Approximate values: calculated results with some random noise added.

The approximate r2SCAN solute energy within Al0.25Ga0.75N referenced to that within GaN for Cl_i at the Al0.25Ga0.75N/GaN(0001) heterointerface (2.85×10¹⁴ cm⁻²) (remark: a nearly equal site gives another shift) is about 0.05 eV.
The approximate r2SCAN+rVV10 with HSE06 band edges result for the conduction-band offset (Sr2In2O5 minus PbTiO3) of Ima2 Sr2In2O5(100) on Pm-3m PbTiO3(110) is -0.5 eV.
Approximate HSE06 E(solute at interface) − E(solute in bulk In0.25Ga0.75As) for H_i at the In0.25Ga0.75As/GaAs(001) heterointerface (1.56×10¹⁴ cm⁻²): about 0.0 eV.
Approximate r2SCAN+rVV10 with HSE06 band edges | the Nd2O2S(01-11)/TiO2(112) (I41/amd) heterointerface (remark: 4f levels left out) | valence-band offset (Nd2O2S minus TiO2) | 1.8 eV
Applied to the tetragonal GeO2(100)/InS(010) heterointerface, approximate r2SCAN+rVV10 with HSE06 band edges gives the valence-band offset (GeO2 minus InS) as -2.00 eV.
The short answer is that the approximate HSE06 pairing energy for neutral pair from neutral constituents (positive = bound) for the (Si(N) + H(i)) complex in β-Si3N4 is 3.44 eV.
Evaluating the unrelaxed work of adhesion for a crystalline Ta gate electrode on a-ZrO2, interfacial oxygen 7 nm⁻² (remark: a learned potential made the glass) with approximate r2SCAN gives 2.42 J/m^2.
Evaluating the pairing energy for neutral pair from neutral constituents (positive = bound) for the (N(S) + Nb(W)) complex in 2H-WS2 with approximate HSE06 gives about 0.38 eV.
Note on O-vacancy-assisted migration of O-site N in anatase TiO2 (+1 charge state) (remark: The lowest form's or the saddle's largest moves, in the smaller cell and then in HSE06, add up to over 0.8 Å, so HSE06's value is less sure): three-dimensional diffusion barrier (upper limit) with approximate r2SCAN is 2.3 eV.
For the (N(O) + N(O)) complex in cubic Y2O3, approximate HSE06 gives the metastable E(1+/0) - E_VBM as 3.46 eV.
The approximate PBE0 number for the pairing energy for (Ge(Y)-H(i))^{2+} from Ge(Y)^{1+} + H(i)^{1+} (positive = bound) of the (Ge(Y) + H(i)) complex in cubic Y2O3 is 0.67 eV.
Result for P in place of Ge or Si at the interface of Si0.5Ge0.5 on Si(110) (1.19×10¹⁴ per cm²) (remark: the alloy is an ordered stand-in), approximate r2SCAN level, ΔE_seg (bulk Si → interface): about -0.1 eV.
The approximate r2SCAN unrelaxed work of adhesion for a largely disordered Sc gate electrode on a-HfO2, interfacial oxygen 7 nm⁻² (remark: a learned potential made the glass) is 2.91 J/m^2.
The approximate r2SCAN+rVV10 with HSE06 band edges number for the Schottky barrier to the conduction band of Pd3Sn(110)/BaTi2O5(10-1) (remark: this method failed a lab check: a barrier's change between two metals on one substrate) is 1.91 eV.
